Within ML-r2SCAN+rVV10 with HSE06 band edges, monolayer BiOCl on Co(10-10) (remark: this method failed a lab check) is found to have an n-type Schottky barrier of -0.36 eV.

monolayer ZrSe2 on Au(110) was studied in ML-r2SCAN+rVV10 with HSE06 band edges (remark: this method failed a lab check), where its n-type Schottky barrier equals 0.26 eV.